Predictions of a model fitted to DFT (not first-principles results).

[ML-r2SCAN meta-GGA] MnNi3Sn9 (space group C2/m): AU = 0.56
[ML-r²SCAN+rVV10] Ni11Ge3S2 (space group I4/mmm, #139): AU = 0.39
[ML-r²SCAN+rVV10] Cs8K4Sn3S12 (space group Pbam): AU = 0.205
[ML-r2SCAN meta-GGA] NaLi(NO2)2 (space group Fdd2): AU = 1.42
[ML-r2SCAN meta-GGA] Y3Ta35FeCu7Si3Bi21 (space group C2, #5): AU = 0.284
[ML-r²SCAN+rVV10] ordered Sr0.5Ca2.5As2 (space group C2/m, #12): AU = 2.25
[ML-r2SCAN meta-GGA] ZrV2B2 (space group Fddd): AU = 0.253
[ML-r2SCAN meta-GGA] In6MnNi (space group P4/mmm, #123): AU = 0.268